Rough figures, taken from calculations and perturbed at random.

In this work, the (+/0) donor level above the valence band for a Te substitutional (TeSi) in silicon-I at the approximate r2SCAN level is about 0.78 eV.
For Si on Ga's site next to Sn on Ga's site in wurtzite GaN (P63mc) (remark: at or just beyond a band edge in HSE06), the approximate HSE06 (2+/0) transition level above the valence band is 3.1 eV.
Checked the approximate r2SCAN (3+/2+) triple donor level above the valence band for a N–Sr defect pair (NO–SrLa) in rhombohedral perovskite lanthanum aluminum oxide and got about -0.2 eV.
In the approximate PBE0 description of Zn on Ga's site next to a vacancy of In in InGaZnO4 (P2/m, an ordered alloy) (remark: the host may rearrange around Zn_Ga–v_In(-1); Zn_Ga–v_In can rearrange into a lower defect), the (−/3−) transition level above the valence band is 2.40 eV.
Approximate r2SCAN | an Au substitutional adjacent to vanadium at an interstitial site in diamond cubic silicon | (2+/+) double donor level above the valence band | about -0.2 eV
Modelling a Sn–vacancy defect pair (SnHf–VHf) in baddeleyite-type hafnium dioxide (remark: the host may rearrange around Sn_Hf–v_Hf(0); the host may rearrange around Sn_Hf–v_Hf(-1); Sn_Hf–v_Hf can rearrange into a lower defect) with approximate r2SCAN, one finds that the (0/−) acceptor level above the valence band is 0.43 eV.
With the approximate HSE06 functional, the (+/0) donor level above the valence band for Mg on Hf's site next to Ti on Hf's site in HfO2 (Pca21) (remark: the host may rearrange around Mg_Hf–Ti_Hf(+1); a lower state of Mg_Hf–Ti_Hf(+1) may be missing; the host may rearrange around Mg_Hf–Ti_Hf(0)) works out to 0.47 eV.
The approximate HSE06 data give the (0/−) acceptor level above the valence band for interstitial C next to interstitial H in diamond cubic Si (Fd-3m) as about 1.1 eV.
The approximate HSE06 result for the (+/0) donor level above the valence band of a Ga–Ga defect pair (GaAs–GaAs) in cubic gallium(III) arsenide is 0.0 eV.
Density functional theory with approximate r2SCAN puts the (0/−) acceptor level above the valence band for B on Si's site in α-quartz SiO2 (P3221) at about 1.6 eV.
Question: For a Ga–N defect pair (GaHf–NO) in HZO (Pc, an ordered alloy) (remark: Ga_Hf–N_O(+4) has rearranged away from the named sites), what is the (4+/3+) transition level above the valence band in approximate HSE06? Answer: 1.4 eV.
Estimated (2+/+) double donor level above the valence band for a Mg–Ti defect pair (MgIn–TiIn) in bixbyite indium sesquioxide (remark: the host may rearrange around Mg_In–Ti_In(+2)) (approximate PBE0): about 0.62 eV.
The approximate PBE0 number for the (−/2−) double acceptor level above the valence band of a Cu–vacancy defect pair (CuZn–VZn) in zincite (zinc(II) oxide) is about 1.3 eV.
